Properties predicted by machine learning for materials that may not exist:

[ML-r2SCAN with HSE06's shift] a-GeWOx (Ge:W = 72:28) (remark: a learned potential made the glass; this method failed a lab check): estimated Tauc gap = 4.49 eV
[ML-r2SCAN with HSE06 band edges] GaAs (001) with a TaPd2 overlayer (remark: this method failed a lab check): electron barrier = 0.63 eV
[ML-r2SCAN+rVV10 with HSE06 band edges] KLaO2 (10-14) (R-3m)/GaAs (100) (F-43m) heterojunction, fit 2: valence offset (film less substrate) = -2.70 eV
[ML-r2SCAN] Sc4In3Tc in R-3m: estimated band gap = 0.00 eV